- cubic ZnS(110) contacted by tetragonal Sn(100): ML-r²SCAN+rVV10 with HSE06 band edges (remark: this method failed a lab check) n-SBH 1.58 eV
- Hf6ZnSb (space group Pm-3), (211) surface plane: ML-DFT-PBEsol specific surface energy 1.77 J/m²
- ScTi2Mg3 (space group P-3m1), (10-12) surface plane: ML-RPBE H adsorption energy (RPBE) -0.85 eV
- Ta2Sn3Sb4O21 (space group P21/c): ML-DFT-HSE06 predicted band gap Eg 3.55 eV
- K2Sn2Se3 (space group Pmmn): ML-DFT-HSE06 ε∞ 6.13
- WB on 6H-SiC(000-1): ML-DFT-r2SCAN interface energy E_int 2.41 J/m²
- AlTeSe (space group Pmn21), (110) surface plane: ML-DFT-r2SCAN ionization potential 5.43 eV
- amorphous La0.74Ba0.26O1.37: ML-r²SCAN+rVV10 (remark: a learned potential made the glass) material density 5.89 g/cm3
- ordered Si0.75Ge0.25Se (space group Pm), antimony replacing selenium, under the most favorable growth conditions for the defect: ML-r²SCAN+rVV10 with HSE06 band edges (remark: further charges may be stable) defect formation energy E^f for a mid-gap Fermi level 0.95 eV
- Li6PdZn2 (space group R-3m), (0001) surface plane: ML-DFT-r2SCAN work function Φ 2.87 eV
- Sr8Li7Re7O37 (space group I4/mcm): ML-DFT-HSE06 ε∞ 3.66
- NaNb3O6 (space group Immm): ML-DFT-HSE06 predicted band gap Eg 0.00 eV
- Au3Cu deposited on α-Ga2O3(0001): ML-DFT-r2SCAN interface energy E_int 1.35 J/m²
- amorphous SiO2/HfO2 with an oxide layer of 50% Lu and 50% Ce, at 10.9×10¹⁴ cations/cm²: ML-DFT-r2SCAN (remark: a learned potential made the glass; this method failed a lab check; the HfO2 is largely crystalline) threshold voltage shift -0.371 V
- ZnxCd1−xSe (x = 0.1875)/In0.1875Al0.8125As0.5625Sb0.4375 heterostructure, (001) orientation, at the in-plane lattice constant of InP: ML-HSE06 + SOC (remark: this method failed a lab check) VBO (Zn0.1875Cd0.8125Se relative to In0.1875Al0.8125As0.5625Sb0.4375) -0.94 eV
- SrBiF7 (space group P21/m): ML-DFT-r2SCAN formation enthalpy -2.83 eV atom⁻¹